# Estimates from a network trained on simulations for materials that may not exist

Within an ML model of the study of a defect (r²SCAN+rVV10, against HSE06's band edges), a B interstitial (B_i) in InSb (indium antimonide) in P6_3mc (remark: further charges may be stable) is found to have a defect's formation energy in mid-gap, under the growth that favours it of 3.9 eV.

A Co-on-Li substitution (Co_Li) in LiFeB2O4 in C2 was studied in ML-r²SCAN with HSE06 band edges (remark: further charges may be stable), where its transition level above valence band (+1/0) equals 2.2 eV.

Within ML-DFT (r2SCAN), ScB6Sn2Ge4 in P6/mmm is found to have an estimated band gap of 0.0 eV.

Sc3Au4Ga(01-18) surface in R-3m was studied in ML-DFT (r2SCAN), where its adsorption energy of O by r2SCAN equals -2.3 eV.

amorphous Sb50La32Al18 oxynitride with 28% N was studied in ML-DFT (r2SCAN) (remark: a learned potential made the glass), where its formation energy equals -2.1 eV/atom.

Na2SrBr4 in Cm was studied in ML-hybrid DFT (HSE06), where its energy of formation equals -1.9 eV per atom.

Within ML-r²SCAN with HSE06's shift, non-crystalline TaBiOx (Ta:Bi = 94:6) (remark: a learned potential made the glass; this method failed a lab check) is found to have an estimated Tauc gap of 4.6 eV.

Within ML-DFT (r2SCAN), KNb(CoO3)2 in R-3 is found to have a bulk modulus of 75 GPa.

Within ML-r²SCAN+rVV10, cubic Sr3BiN(100) grown on monoclinic Ag2ZnSiS4(010) (remark: this method failed a lab check) is found to have a work of separation of 1.4 J/m².

GaN(000-1) covered by Zr6FeAl2 was studied in ML-r²SCAN with HSE06 band edges (remark: this method failed a lab check), where its electron barrier equals 0.4 eV.

An In-on-Hf substitution (In_Hf) in Sr3Hf3Si7Se21S2 in P2_1 was studied in ML-hybrid DFT (HSE06) (remark: further charges may be stable), where its transition level above valence band (+1/0) equals 0.4 eV.

Within ML-DFT (r2SCAN), the (103) surface of BiAu2GaGe in P4/nmm is found to have a surface energy of 0.5 J/m².